Task: estimate the ML-r²SCAN result for triclinic Zn2(SeO3)(SeO4) [P-1, triclinic] (absolute temperature 300 K).
Answer: thermal diffusivity of the lattice 0.73 mm²/s

Q: What does ML-r²SCAN+rVV10 give for NdSCl [P21/c] (at 300 K)?
A: The thermal diffusivity of the lattice is 1.58 mm²/s.

Task: estimate the ML-r²SCAN+rVV10 result for monoclinic zirconium pyroarsenate (ZrAs2O7) [C2/c, monoclinic] (absolute temperature 300 K).
Answer: thermal diffusivity of the lattice 2.43 mm²/s

Q: What does ML-r²SCAN+rVV10 give for monoclinic LiMnGdTe3 [Cm, monoclinic] (absolute temperature 300 K)?
A: The thermal diffusivity of the lattice is 1.53 mm²/s.

Task: estimate the ML-r²SCAN result for rhombohedral Ba2PdMnO6 [R-3m, rhombohedral] (absolute temperature 300 K).
Answer: thermal diffusivity of the lattice 1.42 mm²/s

Task: estimate the ML-r²SCAN+rVV10 result for monoclinic Na2BiSbSe4 [P2/m, monoclinic] (absolute temperature 300 K).
Answer: thermal diffusivity of the lattice 0.80 mm²/s

Task: estimate the ML-r²SCAN+U result for LaAlV6Zn4O16 [I4cm] (at 300 K).
Answer: thermal diffusivity of the lattice 1.98 mm²/s

Task: estimate the ML-r²SCAN result for monoclinic Gd2C2O7 [C2/m, monoclinic] (absolute temperature 300 K).
Answer: thermal diffusivity of the lattice 1.48 mm²/s

Q: What does ML-r²SCAN+U give for La2CoAlO6 [R-3] (at 300 K)?
A: The thermal diffusivity of the lattice is 1.79 mm²/s.

Task: estimate the ML-r²SCAN result for GdCoO2 [P63/mmc] (at 300 K).
Answer: thermal diffusivity of the lattice 5.5 mm²/s

Q: What does ML-r²SCAN+rVV10 give for Sc2Ge2Se5S6 [Cmmm] (at 300 K)?
A: The thermal diffusivity of the lattice is 1.45 mm²/s.

Task: estimate the ML-r²SCAN result for Mg2CdZnTe4 [I-42m] (at 300 K).
Answer: thermal diffusivity of the lattice 4.9 mm²/s

Q: What does ML-r²SCAN+rVV10 give for monoclinic MgSn3S6 [P2_1/m, monoclinic] (absolute temperature 300 K)?
A: The thermal diffusivity of the lattice is 0.78 mm²/s.

Task: estimate the ML-r²SCAN result for triclinic SrCu(MoO4)2 [P-1, triclinic] (absolute temperature 300 K).
Answer: thermal diffusivity of the lattice 0.76 mm²/s

Task: estimate the ML-r²SCAN result for monoclinic BaV4Ga6Cu3O23 [P2_1, monoclinic] (absolute temperature 300 K).
Answer: thermal diffusivity of the lattice 1.02 mm²/s

Task: estimate the ML-r²SCAN result for HfZrGe2O8 [I-4m2] (at 300 K).
Answer: thermal diffusivity of the lattice 4.8 mm²/s

Q: What does ML-r²SCAN give for Zn3BiGaO6 [R-3] (at 300 K)?
A: The thermal diffusivity of the lattice is 1.34 mm²/s.

Q: What does ML-r²SCAN give for monoclinic NaYAs2O7 [P2_1, monoclinic] (absolute temperature 300 K)?
A: The thermal diffusivity of the lattice is 0.48 mm²/s.

Task: estimate the ML-r²SCAN+rVV10 result for K3Al3Ga21Sb25 [F-43m] (at 300 K).
Answer: thermal diffusivity of the lattice 3.09 mm²/s

Task: estimate the ML-r²SCAN+rVV10 result for FrBa2HBr6 [P-1] (at 300 K).
Answer: thermal diffusivity of the lattice 0.40 mm²/s

Q: What does ML-r²SCAN give for tetragonal ordered Sc0.125Al0.4375Ga0.4375N [P4/nmm, tetragonal] (absolute temperature 300 K)?
A: The thermal diffusivity of the lattice is 14.8 mm²/s.

Task: estimate the ML-r²SCAN result for triclinic C14H12Cl2N2O [P-1, triclinic] (absolute temperature 300 K).
Answer: thermal diffusivity of the lattice 0.98 mm²/s

Task: estimate the ML-r²SCAN result for Lu2Ru2O7 [Fd-3m] (at 300 K).
Answer: thermal diffusivity of the lattice 1.34 mm²/s

Q: What does ML-r²SCAN+U give for monoclinic Ba2NbO(PO4)2 [C2/c, monoclinic] (absolute temperature 300 K)?
A: The thermal diffusivity of the lattice is 0.69 mm²/s.

Task: estimate the ML-r²SCAN+rVV10 result for rhombohedral yttrium(III) chloride (YCl3) [R-3, rhombohedral] (absolute temperature 300 K).
Answer: thermal diffusivity of the lattice 0.85 mm²/s

Task: estimate the ML-r²SCAN result for orthorhombic Na2SrGeS4 [Fmm2, orthorhombic] (absolute temperature 300 K).
Answer: thermal diffusivity of the lattice 0.59 mm²/s

Q: What does ML-r²SCAN give for MgGe(PO4)2 [C2/c] (at 300 K)?
A: The thermal diffusivity of the lattice is 2.81 mm²/s.

Task: estimate the ML-r²SCAN+rVV10 result for AgLiHgGeSe4 [I-4] (at 300 K).
Answer: thermal diffusivity of the lattice 0.320 mm²/s

Q: What does ML-r²SCAN+rVV10 give for orthorhombic Cs3NbSe4 [Pnma, orthorhombic] (absolute temperature 300 K)?
A: The thermal diffusivity of the lattice is 0.280 mm²/s.

Task: estimate the ML-r²SCAN result for hexagonal Nd3CuGaO7 [P6_3, hexagonal] (absolute temperature 300 K).
Answer: thermal diffusivity of the lattice 1.15 mm²/s

Q: What does ML-r²SCAN give for cubic HSc5S8 [F-43m, cubic] (absolute temperature 300 K)?
A: The thermal diffusivity of the lattice is 2.70 mm²/s.

Q: What does ML-r²SCAN give for tetragonal GdY2W3Br3O12 [I-4, tetragonal] (absolute temperature 300 K)?
A: The thermal diffusivity of the lattice is 0.66 mm²/s.